Estimated by a model fitted to DFT

crystal	symmetry	system	method	result
zinc-blende GaAs	F-43m	B substituting for Ga next to an extra K atom between lattice sites	ML-HSE06	binding energy (Fermi level at the valence band's top) -0.06 eV
α-Al2O3	-	nearest-neighbor pair of a Si_Al substitution and a Fe_Al substitution	ML-estimated HSE06	pair binding energy for a Fermi level at mid-gap 0.43 eV
α-quartz SiO2	-	Mg on Si's site next to interstitial Fe	estimated HSE06	binding energy evaluated at the valence band's top 1.48 eV
diamond cubic Si	Fd-3m	Mg on Si's site next to interstitial vanadium (V, which isn't a vacancy)	ML-HSE06 hybrid DFT	pairing energy (neutral defects, > 0 is attractive) 2.58 eV
antiferrodistortive SrTiO3	-	Li on Ti's site next to Li on Ti's site	ML-predicted HSE06	binding energy for Li_Ti(-1) + Li_Ti(-1) + h⁺ → Li_Ti–Li_Ti(-1) 0.88 eV
bixbyite In2O3	Ia-3	interstitial Fe with the Sr-on-In substitution as its nearest neighbour	ML-predicted HSE06	pair binding energy (Sr_In(-1) + Fe_i(+3) → Sr_In–Fe_i(+2)) 1.53 eV
bulk 2H-WSe2	-	N on Se's site next to interstitial Mn	ML-estimated HSE06	association energy for N_Se(0) + Mn_i(+2) → N_Se–Mn_i(+2) 1.55 eV
C	Fd-3m	In replacing a C atom beside a B atom occupying a C site	ML-predicted HSE06	binding energy (positive if they attract) (Fermi level at the conduction band's bottom) -2.6 eV
wurtzite BeO	P63mc	magnesium atom occupying a beryllium site paired with a P_O substitution	ML-HSE06	binding energy (positive if they attract) (Mg_Be(0) + P_O(0) → Mg_Be–P_O(0)) 0.36 eV
4H-SiC	-	Ga on the Si sublattice and the Sn-on-C substitution side by side	ML-estimated HSE06	binding energy (positive if they attract) (between neutral defects) 1.21 eV
Hf0.5Zr0.5O2 in hafnia's polar orthorhombic form, with Hf and Zr in alternate (001) planes	-	Na_Zr substitution next to a Sb atom occupying a Zr site	ML-HSE06	binding energy (positive if they attract) (Na_Zr(0) + Sb_Zr(+1) → Na_Zr–Sb_Zr(+1)) 0.33 eV
zinc-blende BAs	-	Na interstitial and a single As vacancy on neighbouring sites	ML-HSE06	binding energy (positive if they attract) (v_As(+1) + Na_i(+1) → v_As–Na_i(+2)) 0.5 eV
hexagonal La2O3	-	N substituting for O paired with a Be_i interstitial	ML-predicted HSE06	fixed-charge binding energy for N_O(+4) + Be_i(+2) → N_O–Be_i(+6) -0.79 eV
InGaZnO4	P2/m	interstitial F atom and the Nb_In substitutional defect on neighbouring sites, an ordered alloy	ML-HSE06	equilibrium binding energy at mid-gap 0.86 eV
diamond-cubic Ge	Fd-3m	first-neighbour pair formed by one Ni atom in an interstitial position and the C_Ge substitutional defect	estimated HSE06	pair binding energy at total charge 0 0.21 eV
sinoite (Si2N2O)	-	vacant N site paired with Be on the Si sublattice at nearest-neighbour distance	ML-predicted HSE06	reaction energy gain for Be_Si(+1) + v_N(+1) → Be_Si–v_N(+2) 3.19 eV